Crystal & Symmetry & Functional & Least unscreened plasma energy over polarisations [eV] \\
\hline
orthorhombic PtPmGeN & Cmmm, no. 65 & ML-r2SCAN & 3.08 \\